{"compound": "CaRuIrIn2", "space_group": "P4/nmm", "method": "ML-DFT (r2SCAN)", "lowest plasma frequency ωp [eV]": 2.6}